Surrogate-model predictions

When Ni_In–V_In pair in the -3 charge state in In2O3 (Ia-3) (bixbyite) is calculated with estimated r2SCAN, the migration barrier is 1.88 eV.
When C-site S with an adjacent C vacancy with charge +2 in 4H-SiC is calculated with ML-estimated HSE06, the energy barrier for diffusion (excluding formation) is 4.75 eV.
When Si on Ge moving with a neighbouring V_Ge in the 0 charge state in germanium is calculated with estimated r2SCAN, the migration barrier is 1.01 eV.
When the As interstitial [+1] in Hf0.5Zr0.5O2 in hafnia's polar orthorhombic form, with Hf and Zr in alternate (001) planes is calculated with ML-r2SCAN, the migration barrier is 1.27 eV.
When the +2 state of Fe in interstitial configuration in ZrO2 (tetragonal) is calculated with estimated r2SCAN, the activation energy for migration is 2.25 eV.
We ran surrogate r2SCAN on Pt in interstitial configuration in the 0 charge state in GaSb (zinc-blende) and found that its migration barrier is 0.56 eV.
When the interstitial Mn atom, q = +1 in zinc-blende CdTe is calculated with ML-estimated r2SCAN, the migration enthalpy is 0.48 eV.
When the +1 state of vacancy-mediated P_O (V_O partner) in θ-Al2O3 is calculated with estimated r2SCAN, the rate-limiting migration barrier is 2.81 eV.
When migration of the vanadium interstitial in bulk 2H-molybdenum(IV) sulfide (+2 charge state) is calculated with surrogate DFT (r2SCAN), the migration barrier is 1.44 eV.
We ran ML-r2SCAN on interstitial Cu in the +2 charge state in ZnTe (zinc-blende) and found that its migration energy is 0.42 eV.
When P_i carrying total charge +1 in La2O3 (P-3m1) (hexagonal) is calculated with ML-estimated HSE06, the diffusion barrier is 1.23 eV.
We ran ML-estimated HSE06 on Ca migration by the interstitial mechanism in BN (F-43m) (zinc-blende, charge +2) and found that its rate-limiting migration barrier is 2.17 eV.